# Properties predicted by machine learning for known or invented materials (not simulated directly)

When RuSb on top of β-Ga2O3(010) is calculated with ML-r²SCAN with HSE06 band edges (remark: this method failed a lab check), the Schottky barrier Φ_n is 1.0 eV.
When HfSn on top of c-BN(001) is calculated with ML-r²SCAN with HSE06 band edges (remark: this method failed a lab check), the Schottky barrier Φ_n is 3.1 eV.